Machine-learning estimates, not calculations

ML-predicted r2SCAN+rVV10 run on Ni(001) on ScB2(10−11) (aluminium diboride structure) (remark: this method has passed no lab check, and failed one on pairs that react) finished: work of separation = 4.22 J/m²
ML-predicted r2SCAN+rVV10 run on Fd-3m YNi2(111) on Fm-3m Xe(110) (remark: this method failed a lab check: work of separation) finished: work of separation = 0.22 J/m²
ML-predicted r2SCAN+rVV10 run on P63/mcm Ti5Si3(10-10) on Pm-3m VTc(110) finished: work of separation = 5.49 J/m²
ML-predicted r2SCAN+rVV10 run on Pm-3m CuAu3(111) on I4/mmm In(101) finished: work of separation = 1.84 J/m²
ML-predicted r2SCAN+rVV10 run on diiron boride (101)/copper indium oxide (01-12) junction (remark: this method failed a lab check: work of separation) finished: work of separation = 1.55 J/m²
ML-predicted r2SCAN+rVV10 run on zinc monoarsenide (001)/t-ZrO2(001) junction finished: work of separation = 0.79 J/m²
ML-predicted r2SCAN+rVV10 run on copper(111)/AgScO2(11-20) junction (remark: this method failed a lab check: work of separation) finished: work of separation = 1.27 J/m²
ML-predicted r2SCAN+rVV10 run on TmNiSb(110)/germanium monosulfide (100) junction finished: work of separation = 1.14 J/m²
ML-predicted r2SCAN+rVV10 run on Y5Si3(0001)/barium fluoride (111) junction (remark: this method failed a lab check: work of separation) finished: work of separation = 0.86 J/m²
ML-predicted r2SCAN+rVV10 run on SrZrN2(10-14)/lanthanum oxysulfide (0001) junction finished: work of separation = 1.04 J/m²
ML-predicted r2SCAN+rVV10 run on R-3m RbSmS2(0001) on R-3m RbLaO2(0001) finished: work of separation = 0.51 J/m²
ML-predicted r2SCAN+rVV10 run on BaCu4S3(010)/silver gallium sulfide (110) junction finished: work of separation = 0.52 J/m²
ML-predicted r2SCAN+rVV10 run on cubic lanthanum(100)/tantalum monoboride (010) junction finished: work of separation = 3.39 J/m²
ML-predicted r2SCAN+rVV10 run on copper diselenide (010)/Nb3Pt(110) junction finished: work of separation = 3.88 J/m²
ML-predicted r2SCAN+rVV10 run on tetrapalladium sulfide (001)/TcP3(100) junction (remark: this method failed a lab check: work of separation) finished: work of separation = 3.05 J/m²
ML-predicted r2SCAN+rVV10 run on TmIn3(100)/terbium monotelluride (100) junction finished: work of separation = 1.48 J/m²
ML-predicted r2SCAN+rVV10 run on Pm-3m LaB6(111) on Pm-3m SrTl(111) finished: work of separation = 1.6 J/m²
ML-predicted r2SCAN+rVV10 run on AlInAs2(100) [zincblende (110)]/lithium zinc nitride (110) junction finished: work of separation = 1.14 J/m²
ML-predicted r2SCAN+rVV10 run on Cu6Sn5(100)/Ni3Ge(110) junction finished: work of separation = 3.26 J/m²
ML-predicted r2SCAN+rVV10 run on zirconium monosilicide (001)/praseodymium(0001) junction finished: work of separation = 2.46 J/m²
ML-predicted r2SCAN+rVV10 run on Cu2CdSiSe4(010)/bismuth telluride (0001) junction finished: work of separation = 0.24 J/m²
ML-predicted r2SCAN+rVV10 run on molybdenum dioxide (100) with a ruthenium aluminide (110) overlayer (remark: this method has passed no lab check, and failed one on pairs that react) finished: work of separation = 2.18 J/m²
ML-predicted r2SCAN+rVV10 run on P63/mmc RhTe(10-10) on R3m NiS(02-21) finished: work of separation = 0.84 J/m²
ML-predicted r2SCAN+rVV10 run on AuSn(10-11)/Mo3B2(100) junction finished: work of separation = 3.04 J/m²